{"formula": "InCo3", "sg": "R-3m", "xc": "ML-r²SCAN", "plasma frequency [eV]": 5.18}
{"formula": "Ba3Se2S", "sg": "P-3m1", "xc": "ML-r2SCAN+rVV10", "electron effective mass m* [mₑ]": 0.43}
{"formula": "glassy Ti40Hf24N36", "xc": "ML-r²SCAN", "remark": "a learned potential made the glass; the modulus is about 15% above a fully relaxed glass's", "Young's modulus [GPa]": 187}
{"formula": "CaNiAg4W2Se4S4", "sg": "P1", "xc": "ML-r²SCAN", "remark": "without LO-TO splitting", "highest Γ-point phonon frequency [cm⁻¹]": 408}